Predictions of a model fitted to DFT for real and hypothetical materials (not first-principles results).

Zn$_2$Sr$_2$As$_3$ in #12, point defect C$_{\mathrm{As}}$ by ML-r2SCAN with HSE06 band edges (remark: further charges may be stable) -> transition level above valence band (0/-1) 0.02 eV
HoEr2Mn4Ni3B2 in Immm by ML-DFT-PBEsol -> phonon-limited resistivity at 300 K 113 μΩ cm
GdSCl in #59, (001) surface by ML-r2SCAN+rVV10 -> ionization energy 7.19 eV
Hf11FeB8 in P2/m by ML-DFT-r2SCAN -> plasma frequency 2.49 eV
junction between Ag$_{0.5}$K$_{0.5}$SbO$_3$ and KNb$_{0.75}$Ta$_{0.25}$O$_3$, strained to SrTiO$_3$ (001) by an ML model of a dielectric-dependent hybrid+SOC (remark: this method failed a lab check) -> electron barrier from the first layer into the second 1.47 eV
a-SiO$_2$/(Ca,Ra)O$_x$/a-HfO$_2$ (Ca:Ra = 50:50 in the interlayer) by ML-DFT-r2SCAN (remark: a learned potential made the glass; this method failed a lab check; the HfO2 is largely crystalline) -> threshold shift -1.051 V
amorphous Si$_{26.3}$Y$_{9.5}$Ta$_{2.3}$O$_{40.2}$N$_{21.6}$ by an ML model of a learned potential -> density 3.76 g/cm³
GaRu in #221, (110) surface by ML-r2SCAN+rVV10 -> work function 4.88 eV
YHo$_3$ in #194, (10-11) surface by an ML model of the study of adsorption in HSE06 (starting from r2SCAN's structures) -> adsorption energy of H by HSE06 -1.17 eV
Ba2ScTaO6 in P21/c by ML-DFT-r2SCAN -> mean lattice thermal conductivity with one isotope of each element at 300 K by the Boltzmann equation in r2SCAN 3.5 W/(m K)
amorphous Se-Te-As-Hf (19 at.% Te, 19 at.% As and 16 at.% Hf, balance Se) by ML-r2SCAN with HSE06's shift (remark: a learned potential made the glass; this method failed a lab check) -> estimated Tauc gap 1.30 eV
amorphous Si$_{34.6}$Sc$_{1.4}$O$_{49.3}$N$_{14.7}$ by an ML model of a learned potential -> density 2.50 g/cm³
Al$_2$Sr$_3$O$_6$ in #148, V$_{\mathrm{Al}}$ migration, ion charge: 2, path: the easiest by ML-HSE06 on a learned potential's paths -> migration barrier 1.76 eV
Ga$_{0.9}$Hf$_{0.1}$O$_{1.13}$N$_{0.28}$/Si interface by ML-r2SCAN with hybrid band edges (remark: a learned potential made the glass; this method failed a lab check) -> electron barrier -0.38 eV
Hf5InMo4S10 in C2/m by ML-DFT-r2SCAN -> shear modulus 36.9 GPa
amorphous Si$_{26.8}$Al$_{10.4}$O$_{50.3}$N$_{12.6}$ by ML-r2SCAN+rVV10 (remark: a learned potential made the glass) -> Young's modulus 113 GPa
amorphous Te-As-Se (43 at.% As and 3 at.% Se, balance Te) by an ML model of a learned potential -> density 5.35 g/cm³
La$_2$Pb$_2$O$_7$ in #137 by ML-r2SCAN, quasi-harmonic to first order -> mean linear thermal expansion at 300 K by r2SCAN 8.4 10⁻⁶/K
TiN (110)/1L-SnS$_2$ junction by ML-r2SCAN+rVV10 with HSE06 band edges (remark: this method failed a lab check) -> electron barrier 0.42 eV
Ga$_{10}$Cd$_4$CuAg$_5$Li$_4$S$_{24}$ in #81, point defect V$_{\mathrm{Ag}}^{×}$, silver chemical potential at its upper limit by ML-r2SCAN+rVV10 -> formation energy 0.80 eV
Pb (111)/γ-LiAlO2-structured LiAlO$_2$ (100) stack by ML-r2SCAN+rVV10 with HSE06 band edges -> electron barrier 2.32 eV
Mn$_2$RbSe$_3$ in #63 by ML-DFT-HSE06 -> estimated band gap 0.00 eV
YPt$_3$ (111)/InGa$_3$N$_4$ (010) [wurtzite (11-20)] interface by ML-r2SCAN+rVV10 with HSE06 band edges (remark: this method failed a lab check) -> electron barrier 0.58 eV
Tl$_2$O in #194, point defect O$_{\mathrm{i}}$ by ML-r2SCAN+rVV10 with HSE06 band edges (remark: further charges may be stable) -> transition level above valence band (+1/0) 0.32 eV
Sb$_2$ZnCu in #123 by ML-DFT-r2SCAN -> bulk modulus 74 GPa
amorphous Si68Sr32 oxide by ML-DFT-HSE06 (remark: a learned potential made the glass) -> estimated gap with tail states 5.39 eV
C$_9$H$_{12}$N$_4$S in #2 by ML-DFT-r2SCAN -> static dielectric constant 4.14
Fe$_3$MnBi$_2$BaKO$_{10}$ in #25 by ML-HSEsol -> static dielectric constant 31.9
amorphous (Si$_{0.88}$Sn$_{0.12}$)O$_2$ by ML-DFT-r2SCAN (remark: a learned potential made the glass) -> static dielectric constant 4.50
NbSe$_2$/1L-ZrS$_3$ junction by ML-r2SCAN+rVV10 -> unrelaxed work of separation 0.27 J/m²
GaFeCu$_2$S$_4$ in #121 by ML-DFT-r2SCAN -> estimated band gap 0.39 eV
BaAlBO$_3$F$_2$ in #190, point defect Fe$_{\mathrm{Al}}$, at the defect's most favorable μ limit by ML-r2SCAN with HSE06 band edges (remark: further charges may be stable) -> formation energy with Fermi level in mid gap 0.47 eV